Estimates, from a fitted model

For each compound: ML-estimated band gap [electron volts]; ML-estimated formation enthalpy [eV/atom]; ML-estimated volume per atom [Å^3]
Cu0.29Zn0.71Dy2Se4 1.78 -1.7 24
Zn0.62Hg0.38Se 1.05 -0.59 25
Zn2BRhO5 2.37 -1.8 10.2
Fe1.99Cu0.01O3 2.18 -1.7 10.1
O6Sn0.4Pb0.6S4 3.39 -1.2 16.8
VNiBiO5 1.98 -1.8 12.9
KLaGe0.95Te0.05S4 3.23 -1.5 26
Cs2Cd0.67Hg5.33S7 1.73 -0.57 28
CsRb2HfCl7 5.34 -2.3 32
Ba6Sr8Sm3Ga3Te23 1.40 -1.6 35
Zn(CrO3)2 1.34 -1.8 12.3
GaAs0.07P0.93 2.17 -0.51 20
InSnAs0.2P0.8Se 0.75 -0.37 26
KAg2PSe4 2.15 -0.45 26
Sc0.0029Zn2.022Mg0.93Ga0.0451O3 3.93 -2.2 11.9
Y0.9Pr0.1SbPt 0.19 -1.3 23
RbCeSeI2 2.46 -1.9 40
K0.12Na1.88CdSnS4 2.57 -0.9 26
Cs3Sb1.05Bi0.95Cl9 2.81 -1.6 34
C5.4B0.6H6 3.80 -0.03 9.5
Y(InS2)3 1.27 -1.1 22
Lu2ZnS4 2.75 -1.9 23
Te0.75W0.25O2 3.28 -1.4 14.2
TlCr4.75Rh0.25S8 0.93 -0.9 18.1
Ba3Dy2As4S16 2.49 -1.2 26
CaY2O4 5.65 -3.7 13.8
Rb2LuO3 3.74 -2.5 19.2
Sr2Ba2B4O10 5.45 -3.1 14.1
SbI (C2/m) 0.91 -0.21 37
KScTi2O6 3.39 -3.3 12.2
Ca2TaN3 2.73 -1.4 15.4
RbNa8In3P6 1.47 -0.53 25